formula, space group, method, result
Zn9SiNi5Pd6, C2, ML-DFT-r2SCAN, ħω_p 4.54 eV
La2Co3RhSn4, P-4m2, ML-DFT-r2SCAN, ħω_p 2.09 eV
TiV2Zn3CoNi2Ir2, P1, ML-DFT-r2SCAN, ħω_p 1.97 eV
La4HfO3, Cmmm, ML-DFT-r2SCAN, ħω_p 3.42 eV
Sr2SbSe2, P4/mbm, ML-r²SCAN+rVV10, ħω_p 3.31 eV
Tm5MnGa5Co3, C2/m, ML-DFT-r2SCAN, ħω_p 1.96 eV
La2Co4NiSb3, P-4m2, ML-DFT-r2SCAN, ħω_p 1.94 eV
W8SnBi, P4/mmm, "ML-r²SCAN+rVV10, from the Fermi surface", mean plasma energy ħω_p 3.91 eV
La3Fe2Co6Si12, P3m1, ML-DFT-r2SCAN, ħω_p 2.34 eV
Sr6AlBPd2Au, P-3m1, ML-DFT-r2SCAN, ħω_p 2.41 eV
FeCo3Be4, Cccm, ML-DFT-r2SCAN, ħω_p 4.63 eV
CaSc4Ga5, P4/mmm, ML-DFT-r2SCAN, ħω_p 3.58 eV
SnNb2O5F, Pmm2, ML-DFT-r2SCAN, ħω_p 2.40 eV
CsCdAs, P6_3/mmc, ML-r²SCAN+rVV10, ħω_p 0.80 eV
LaZr2Cu, P4mm, ML-DFT-r2SCAN, ħω_p 3.65 eV
Zr2In5Ru5Au2, P-31m, ML-DFT-r2SCAN, ħω_p 3.21 eV
AgCu4, I4/m, ML-DFT-r2SCAN, ħω_p 8.71 eV
TaCoAl2, P4/mmm, ML-DFT-r2SCAN, ħω_p 4.35 eV
In2IrPt2Se4, R-3m, ML-DFT-r2SCAN, ħω_p 2.93 eV
La2ZnAl, P4/mmm, ML-DFT-r2SCAN, ħω_p 3.52 eV
Ca3Mg3Zn2, P-62m, ML-DFT-r2SCAN, ħω_p 4.77 eV
Nb6AlZn2CrFe2B24, Pm, ML-DFT-r2SCAN, ħω_p 2.37 eV
FeCrPd6, P-6m2, ML-DFT-r2SCAN, ħω_p 3.65 eV
MnAlZnFePt12, Cmmm, ML-DFT-r2SCAN, ħω_p 4.49 eV